Neural-network predictions for materials that may not exist (not first-principles results).

ScRh8 (I4/mmm), (001) surface | ML-RPBE | adsorption energy of OH by RPBE -0.05 eV
Ti2Pt3AuAl14 (I4/mmm), (103) surface | an ML model of the study of adsorption in HSE06 (starting from r²SCAN's structures) | adsorption energy of OH by HSE06 -1.69 eV
PrC6N9 (Cmcm), (100) surface | an ML model of the study of adsorption in HSE06+D4 (starting from r²SCAN's structures) | adsorption energy of O by HSE06+D4 2.49 eV
Ba2MgMoO6(111) slab (Fm-3m) | ML-DFT-r2SCAN | adsorption energy of N by r2SCAN 2.06 eV
CrFeZn2(001) slab (P4mm) | ML-RPBE | adsorption energy of H by RPBE 0.03 eV
TiMo2Te6(40-1) slab (C2/m) | ML-RPBE | adsorption energy of H by RPBE 0.30 eV
Re9Ir9C2(001) slab (Pmma) | ML-RPBE | adsorption energy of CO by RPBE -1.69 eV
La4RuRh(100) slab (P21/c) | ML-RPBE | adsorption energy of N by RPBE -1.33 eV
Pr2CoN3 (Immm), (150) surface | an ML model of the study of adsorption in HSE06 (starting from r²SCAN's structures) | adsorption energy of OH by HSE06 -0.59 eV
CaLa3Ir (P-1), (011) surface | an ML model of the study of adsorption in HSE06+D4 (starting from r²SCAN's structures) | adsorption energy of N by HSE06+D4 -2.42 eV
Ti2PdAu(113) slab (P4/mmm) | ML-BEEF-vdW, on RPBE's structures | adsorption energy of CO by BEEF-vdW -2.02 eV
Eu3Cu2Si2SnO3(11-22) slab (P3m1) | an ML model of the study of adsorption in HSE06+D4 (starting from r²SCAN+rVV10's structures) | adsorption energy of CO by HSE06+D4 -1.03 eV
CoAl5(BO3)6(122) slab (P-1) | an ML model of the study of adsorption in HSE06+D4 (starting from r²SCAN's structures) | adsorption energy of H2O by HSE06+D4 -1.87 eV
SbBa2RhNb2O9(10-12) slab (P-3m1) | ML-RPBE | adsorption energy of H by RPBE -0.52 eV
Ga4NbO8(001) slab (C2/m) | ML-RPBE | adsorption energy of O by RPBE 0.08 eV
La4Ga6O19 (I23), (211) surface | ML-RPBE | adsorption energy of H by RPBE -1.82 eV
YRuO4(010) slab (C2/c) | ML-RPBE | adsorption energy of OH by RPBE 1.23 eV
Ba6Al11Cd4Co5 (I4/mmm), (310) surface | an ML model of the study of adsorption in HSE06 (starting from r²SCAN's structures) | adsorption energy of CO by HSE06 -1.84 eV
Ag2Nb8O21(010) slab (C2/m) | an ML model of the study of adsorption in HSE06 (starting from r²SCAN+rVV10's structures) | adsorption energy of H by HSE06 -0.21 eV
PbBi2O4(001) slab (Cmcm) | an ML model of the study of adsorption in HSE06 (starting from r²SCAN's structures) | adsorption energy of CO by HSE06 -0.06 eV
ZnGe (Pnma), (010) surface | an ML model of the study of adsorption in HSE06 (starting from r²SCAN's structures) | adsorption energy of CO by HSE06 -0.23 eV
BeCr2O4(210) slab (Fd-3m) | ML-RPBE | adsorption energy of CO by RPBE -0.74 eV
Fe2Ru5Rh5 (C2/m), (311) surface | ML-RPBE | adsorption energy of H by RPBE -0.52 eV
HfMn6Ga6(015) slab (Immm) | ML-RPBE | adsorption energy of C by RPBE 1.66 eV